Estimates from a network trained on simulations for possibly hypothetical materials.

[ML-r2SCAN with HSE06 band edges] tetragonal Ga2SiSe (I-42d), silicon self-interstitial (remark: further charges may be stable): (+/0) level relative to the valence band maximum = 0.80 eV
[ML-r2SCAN with HSE06 band edges] Ba2GeO4 (P21/c), La on Ba's site, in the growth that favours it most (remark: further charges may be stable): formation energy (EF = Eg/2) = -0.48 eV
[ML-r2SCAN+rVV10] bilayer LuOBr (remark: this method failed a lab check): separation work = 0.272 J m-2
[ML-DFT-LDA] hexagonal Zr5Ge3 (P63/mcm): modulus of elasticity in shear = 83 GPa
[an ML model of a learned potential] amorphous Sb64Ti36 oxynitride with 21% N: ρ = 4.95 g/cm3
[ML-r2SCAN+U] hexagonal Bi2Mn3O8 (P63mc), neutral bismuth vacancy, Bi-rich: E_form = 3.90 eV
[ML-r2SCAN+rVV10] NiSi2(111)/WSi2N4 monolayer contact: Wad (unrelaxed) = 0.32 J m-2
[ML-r2SCAN meta-GGA] Cr/AlSb(110): interfacial energy = 1.59 J m-2
[ML-r2SCAN+rVV10] monoclinic La6Ge2AsSe3 (C2/m), germanium–lanthanum anti-site defect pair, charge: 0: defect formation energy E_form of a closely spaced antisite pair = 7.55 eV
[ML-r2SCAN+rVV10] orthorhombic BaMgGeS4 (Fdd2): mh* = 2.16 m_0
[ML-r2SCAN meta-GGA] tetragonal Mn39Ge6Pd13Pb2 (P-4m2): compression modulus = 97 GPa
[ML-r2SCAN meta-GGA] Zr3Cd on amorphous Al2O3 (remark: a learned potential made the glass; this method failed a lab check): effective gate work function φm,eff = 3.69 eV
[ML-HSE06 with spin–orbit coupling] Si–InGaAs (In content 43.75%) heterointerface on a (001) Zn0.625Cd0.375Se substrate (remark: this method failed a lab check): valence band offset ΔEv (positive if lower in In0.4375Ga0.5625As) = 0.00 eV
[ML-r2SCAN meta-GGA] monoclinic Li6Sn2O7 (C2/c): compression modulus = 96 GPa
[ML-r2SCAN with HSE06's shift] melt-quenched amorphous Ta0.51Ti0.22Te0.18Nb0.09O2.3 (remark: a learned potential made the glass; this method failed a lab check): predicted optical band gap (Tauc) = 4.11 eV
[ML-r2SCAN+rVV10] melt-quenched amorphous Ti0.63Ta0.24Lu0.13O2.06 (remark: a learned potential made the glass): ρ = 5.80 g/cm3